ML-hybrid DFT (HSE06) predicts that Co incorporated on the Sc sublattice in ScOCl (Pmmn) (remark: further charges may be stable) has a (+/0) charge transition level above the VBM of 0.7 eV.

ML-hybrid DFT (HSE06) predicts that C20H15I2NO (P-1) has an estimated electronic band gap of 3.2 eV.

ML-DFT (r2SCAN) predicts that K2PbO3 (Cmc21) has an ion-clamped dielectric constant (r²SCAN) of 3.4.

ML-r²SCAN with HSE06 band edges gives antisite Al on the Mg sublattice in Mg₅Al₆O₁₄ (P2₁/c) (remark: further charges may be stable) a (0/-) charge transition level above the VBM of 6.2 eV.

ML-r²SCAN+rVV10 gives K₂Te₅ (C2/m) (remark: without LO-TO splitting) an ω_max(Γ) of 170 cm-1.

ML-DFT (r2SCAN) gives MgGaAlSnN₄ (I-4) a K0 of 166 GPa.

ML-DFT (r2SCAN) gives Sr₃Ga₂O₆ (I4/mmm) a static dielectric constant κ of 15.

ML-r²SCAN+U predicts that InGe₂NbO₈ (I-4m2) has an elastic shear modulus of 88 GPa.

an ML model of a dielectric-dependent hybrid with spin–orbit coupling predicts that the junction between CaZrₓHf₁₋ₓO₃ (x = 0.5) and BaTiₓGe₁₋ₓO₃ (x = 0.25), pseudomorphic on LSAT(001) (remark: this method failed a lab check) has an Ec(second layer) - Ec(first layer) of -2.5 eV.

ML-DFT (r2SCAN) gives WIr deposited on diamond (001) an interface energy E_int of 4.2 J/m2.

ML-r²SCAN with hybrid band edges predicts that amorphous Mg0.7Al0.3O0.99N0.11 on Ge (remark: a learned potential made the glass; this method failed a lab check) has an Ec(insulator) - Ec(semiconductor) of 2.1 eV.

ML-r²SCAN+rVV10 predicts that amorphous Fe36Si34Al30 oxynitride with 50% N (remark: a learned potential made the glass) has a formation energy per atom of -1.8 eV atom⁻¹.

ML-r²SCAN+rVV10 predicts that cubic Mg₂Sn (110) grown on cubic Ta (100) (remark: this method failed a lab check) has an ideal work of separation of 2.4 J/m2.

ML-r²SCAN+rVV10 predicts that a-Ga₀.₆₄La₀.₂₅Nb₀.₁₁O₁.₆₁ (remark: a learned potential made the glass) has a Young's modulus (Y) of 92 GPa.

ML-r²SCAN with HSE06's shift predicts that amorphous Mn84B16 oxide (remark: a learned potential made the glass; this method failed a lab check) has an estimated Tauc optical gap of 3.6 eV.

ML-r²SCAN+rVV10 predicts that BaMg₃O₄ (Aem2) has an effective mass of holes of 2.2 m_0.

ML-r²SCAN with HSE06's shift predicts that a-Pb₀.₄₄Ga₀.₃₃Bi₀.₂₃O₁.₂₈ (remark: a learned potential made the glass; this method failed a lab check) has an estimated Tauc optical gap of 3.0 eV.

ML-r²SCAN with HSE06's shift predicts that a-Ti₀.₅₉Ag₀.₁₈In₀.₀₆Se₀.₁₇ (remark: a learned potential made the glass; this method failed a lab check) has an estimated Tauc optical gap of 2.5 eV.

ML-DFT (r2SCAN) predicts that KHfO(AsO₄) (P6₃/mmc) has an effective mass of holes of 2.0 m_0.

ML-DFT (r2SCAN) gives CoPd4PtGa2 (P4/mmm) an enthalpy of formation of -0.4 eV atom⁻¹.

ML-r²SCAN+D3 gives a-Ge₀.₃₂Se₀.₀₇S₀.₆₁ (remark: a learned potential made the glass) a formation energy per atom of -0.2 eV atom⁻¹.

ML-r²SCAN+rVV10 with HSE06 band edges predicts that orthorhombic BaSiO₃ (001) on a tetragonal CdZnTe₂ (112) [zincblende (110)] substrate has an Ev(film) - Ev(substrate) of -2.5 eV.

ML-DFT (r2SCAN) gives Si₁₂RhIn₆ (R-3) an estimated electronic band gap of 0.0 eV.

ML-r²SCAN+rVV10 with HSE06 band edges gives the Sb self-interstitial in La₂AgSbS₅ (Cmc2₁) (in the growth limit that most favours this defect) (remark: further charges may be stable) a formation energy (EF = Eg/2) of 2.0 eV.

ML-hybrid DFT (HSE06) predicts that Mg4Sn2MoO8 (P1) has an estimated electronic band gap of 1.9 eV.

ML-DFT (r2SCAN) gives TaNb₂Ge (I-4) a bulk resistivity at room temperature of 195 uOhm cm.

ML-r²SCAN+rVV10 gives the Ni (001)/LiTaO₃ (10−10) interface (remark: this method failed a lab check) an ideal work of separation of 1.5 J/m2.

ML-r²SCAN, quasi-harmonic to first order gives CdTi₄N₃ (P6₃/mmc) an average linear CTE at room temperature (r2SCAN) of 8 10⁻⁶/K.

ML-r²SCAN with HSE06 band edges predicts that Ba on O's site in InO (I4/mmm) (remark: further charges may be stable) has a (+/0) charge transition level above the VBM of 1.3 eV.

ML-r²SCAN+rVV10 predicts that the (110) BeSc₂SiN₄ surface (I-42m) has a surface formation energy of 1.8 J/m2.

ML-hybrid DFT (HSE06) gives Ag₂PdF₄ (I4/mmm) an estimated electronic band gap of 2.7 eV.

ML-r²SCAN+rVV10 predicts that the CdLa₂S₄ bilayer (space group No. 160) (remark: this method failed a lab check) has a W_sep of 0.38 J/m2.